A fitted model's guesses for real and hypothetical materials.

ML-r2SCAN predicts that amorphous aluminum scandium silicon yttrium oxide (Al$_{0.41}$Sc$_{0.28}$Si$_{0.17}$Y$_{0.14}$O$_{1.585}$) (remark: a learned potential made the glass) has a formation energy of -3.35 eV/atom.
ML-r²SCAN+rVV10 gives the (001) surface of B6 N1 Si1 (#2) a surface energy of 2.76 J/m².
ML-r2SCAN predicts that Y-B-Nb glass (15 at.% B and 4 at.% Nb, balance Y) (remark: a learned potential made the glass) has a density of 4.52 g/cm³.
ML-r²SCAN+D4 gives Mo1 Na5 O16 Tb1 W3 (#88) an energy of formation of -2.53 eV per atom.
ML-HSE06+SOC gives the In$_{0.375}$Al$_{0.1875}$Ga$_{0.4375}$As$_{0.5625}$Sb$_{0.4375}$–In$_{0.8125}$Ga$_{0.1875}$As$_{0.625}$Sb$_{0.375}$ heterointerface (substrate: GaSb(001)) (remark: this method failed a lab check) an electron barrier from the first layer into the second of -0.35 eV.
ML-r²SCAN+rVV10 predicts that As1 Cs7 Te2 (#10) (temperature: 300) has a mean lattice thermal conductivity with one isotope of each element at 300 K by the Boltzmann equation in r2SCAN of 0.317 W/(m K).
ML-r²SCAN+rVV10 gives C$_{10}$H$_{14}$CdN$_8$O$_2$ (#2) an energy of formation of -0.17 eV per atom.
ML-r2SCAN predicts that In4C4VH12F13 (R3m) has a predicted band gap of 0.90 eV.
ML-r²SCAN with HSE06 band edges predicts that an O vacancy (VO) in Hf2 N2 O1 (#71) (remark: further charges may be stable) has a transition level above valence band (+1/0) of 2.07 eV.
ML-r2SCAN predicts that a neutral Ga vacancy (VGa) in Ga3 Ir1 Pu5 Ru3 (#62) (Ga-rich) has a defect formation energy of 2.22 eV.
ML-r2SCAN predicts that a neutral Al vacancy in CaAl2As2 (P2/m) (Al-rich) has a defect formation energy of 2.07 eV.
ML-r²SCAN with hybrid band edges predicts that Mg$_{0.6}$Zr$_{0.4}$O$_{1.4}$ in contact with Si (remark: a learned potential made the glass; this method failed a lab check) has an electron barrier of 1.59 eV.
ML-r²SCAN+rVV10 gives amorphous Se-Pb-P (25 at.% Pb and 10 at.% P, balance Se) (remark: a learned potential made the glass) a formation energy of -0.22 eV/atom.
ML-r²SCAN+rVV10 gives amorphous SiCaON (33.2 at.% Si, 7.8 at.% Ca, 28.3 at.% O and 30.7 at.% N) (remark: a learned potential made the glass) a density of 2.81 g/cm³.
ML-r²SCAN with HSE06 band edges predicts that Ti2Pd3 on BAs(110) (remark: this method failed a lab check) has an electron barrier of 1.41 eV.
ML-r²SCAN and HSE06 predicts that Cu2 Gd1 O8 Y3 (#2) has a static permittivity of 17.1.